| Compound | Symmetry | Functional | Remark | Result |
|---|---|---|---|---|
| amorphous 80.2SiO₂-16.8Y₂O₃-3B₂O₃ (mol%) | - | ML-r2SCAN+rVV10 | a learned potential made the glass | average bond distance 1.878 angstrom |
| TlYO2 | R-3m | ML-r2SCAN+rVV10 | - | E_ZPE 44.2 meV/atom |